Within an ML model of the study of a defect (r2SCAN, against HSE06's band edges), the point defect Li$_\text{Zn}$ in Zn$_{2}$SnSiP$_{4}$ (space group No. 82) (remark: further charges may be stable) is found to have an E$_{f}$(defect) at E$_{F}$ = (E$_{V}$ + E$_{C}$)/2 for the most favorable chemical potentials of 0.31 eV.